Estimates, from a fitted model

Columns: ML-estimated Debye temperature Θ_D [kelvins]; ML-estimated highest optical phonon frequency [cm-1]
Ba₃MnZnO₆ | 341, 609
Co₇Si₃N₄ | 552, 685
Ni₂S | 367, 362
NaSc(SO₃)₂ | 387, 1103
LaPIr₃ | 249, 358
K₂GeSe₂S | 180, 402
Cs2BaZn4Sb4 | 186, 184
RhSn₄ | 247, 185
Na₃Mg₀.₉Mn₀.₁C₂ClO₆ | 409, 1614
La₃Cu₁₀Ag₃As₁₀ | 266, 224
MnGeCu₂ | 261, 205
KSb₂O₆ | 378, 806
TaLaGaC | 321, 658
YbRh3 | 274, 223
La₃Pd₄Ge₃.₈₄Si₀.₁₆ | 256, 241
Ir₀.₅₈Rh₀.₃₀₆Pd₀.₀₅₄Se₂ | 227, 264
chromium diarsenide | 431, 319
CaRu₄P₁₂ | 584, 504
Cr₅O₃ | 521, 511
VZnNi₂ | 332, 251
LuHf3B2 | 324, 514
YNiAsO (space group P4/nmm) | 307, 490
Mg2Ba12As7 | 176, 208
Si₀.₉₄₃Zr₀.₀₅₇B₀.₉₇O₀.₀₁ | 843, 810
YbZnV₄ | 298, 315
YRu₄As₁₂ | 364, 306
CaCo₂Sn₂ | 290, 263
Nb₃Si₀.₉Ge₀.₁ | 338, 293
Li0.3Ta0.92Nb0.08Se2 | 205, 338
CeVSi₃ | 425, 454
TaMo | 323, 224
Ba₂Zn₂CuAs₂O₂ | 268, 384